# ML estimates for known or invented materials

| Crystal | Space group | Case | Method | Remark | Result |
|---|---|---|---|---|---|
| EuMn2Zn2Ni9As3 | Pmm2 | - | ML-r²SCAN | - | estimated energy gap 0.00 eV |
| amorphous Lu0.78Ga0.17Al0.05O1.5 | - | - | ML-r²SCAN+rVV10 | a learned potential made the glass | Young modulus 119 GPa |
| LiZn2InS4 | I-42m | (102) surface | ML-r²SCAN | - | ionization potential 6.22 eV |
| PbNbS2 | P6_3/mmc | - | ML-r²SCAN | - | estimated energy gap 0.00 eV |
| amorphous Ta0.53Hf0.47O2.265 | - | - | ML-r²SCAN with HSE06's shift | a learned potential made the glass; this method failed a lab check | estimated Tauc band gap 4.81 eV |
| CaHfO3 | Pnma | vanadium at the hafnium position | ML-r²SCAN with HSE06 band edges | further charges may be stable | charge-state transition level (1+/0) referenced to the VBM 2.58 eV |
| CoAuAl | Pnma | - | ML-r²SCAN | - | bulk resistivity at room temperature 30.6 μΩ·cm |
| LaGdCl6 | R3 | - | ML-r²SCAN+rVV10 | - | incompressibility 16.8 GPa |